Estimated by a model fitted to DFT

Compound; Symmetry; Case; Theory; Migration barrier [eV]
SiC; P6₃mc, #186; diffusion of interstitial N, 4H, charge state +1; surrogate DFT (r2SCAN); 2.36